Predictions of a model fitted to DFT for real and hypothetical materials (not simulated directly):

## C$_{20}$H$_{20}$P$_4$ (space group P$\bar{1}$, no. 2)
ML-r2SCAN+rVV10 results
distance to the next conduction band: 0.07 eV

## Rb$_2$V$_2$P$_2$S$_{11}$ (space group P2$_1$/m, no. 11)
ML-r2SCAN+rVV10 results
distance to the next conduction band: 0.00 eV

## Dy$_4$Sn$_3$O$_{12}$ (space group P$\bar{1}$, no. 2)
ML-r²SCAN results
distance to the next conduction band: 1.55 eV

## LaEr$_3$S$_6$ (space group P2$_1$/m, no. 11)
ML-r²SCAN results
distance to the next conduction band: 0.61 eV

## gittinsite (CaZrSi$_2$O$_7$)
ML-r2SCAN+rVV10 results
distance to the next conduction band: 0.19 eV

## Cs$_2$BaGeSeS$_4$ (space group Pm, no. 6)
ML-r2SCAN+rVV10 results
distance to the next conduction band: 0.56 eV

## Bi$_3$SbS$_6$ (space group P2$_1$/m, no. 11)
ML-r2SCAN+rVV10 results
distance to the next conduction band: 0.19 eV

## C$_{15}$H$_9$Br$_3$N$_2$O$_4$S (space group P$\bar{1}$, no. 2)
ML-r2SCAN+rVV10 results
distance to the next conduction band: 0.03 eV

## Tl$_2$B$_{12}$H$_{12}$ (thallium dodecahydro-closo-dodecaborate) (space group Fm$\bar{3}$, no. 202)
ML-r²SCAN results
distance to the next conduction band: 0.12 eV

## Rb$_2$Pb$_2$O$_3$ (space group I2$_1$3, no. 199)
ML-r2SCAN+rVV10 results
distance to the next conduction band: 0.03 eV

## Y3AsS5Cl2 (space group P1)
ML-r²SCAN results
distance to the next conduction band: 0.38 eV

## K2B2S7 (space group C2/c)
ML-r²SCAN results
distance to the next conduction band: 0.06 eV

## K$_3$BiAs$_6$O$_{12}$ (space group P2/c, no. 13)
ML-r2SCAN+rVV10 results
distance to the next conduction band: 0.03 eV

## K$_{12}$TbSm$_3$Si$_8$O$_{28}$ (space group C2/c, no. 15)
ML-r²SCAN results
distance to the next conduction band: 0.51 eV

## Ga2AlSb3 (space group I-4m2)
ML-r2SCAN+rVV10 results
distance to the next conduction band: 0.21 eV

## Rb$_2$ZnF$_4$ (rubidium tetrafluorozincate) (space group I4/mmm, no. 139)
ML-r²SCAN results
distance to the next conduction band: 2.58 eV

## Rb$_2$LiP (space group Cmcm, no. 63)
ML-r2SCAN+rVV10 results
distance to the next conduction band: 0.97 eV

## Sc5AgTe2Se6 (space group P31c)
ML-r2SCAN+rVV10 results
distance to the next conduction band: 0.07 eV

## Na2CuTeS4 (space group I-4)
ML-r2SCAN+rVV10 results
distance to the next conduction band: 0.97 eV

## Rb$_3$Cu$_3$P$_2$ (space group R$\bar{3}$m, no. 166)
ML-r²SCAN results
distance to the next conduction band: 0.55 eV

## GdThCdN$_3$ (space group P2$_1$/m, no. 11)
ML-r²SCAN results
distance to the next conduction band: 0.62 eV

## FrLi$_3$Cl$_4$ (space group R$\bar{3}$c, no. 167)
ML-r²SCAN results
distance to the next conduction band: 0.97 eV

## Tl5Mo2S4Cl9 (space group P-1)
ML-r2SCAN+rVV10 results
distance to the next conduction band: 0.05 eV

## Ge7H5NaOS (space group C2/c)
ML-r2SCAN+rVV10 results
distance to the next conduction band: 0.09 eV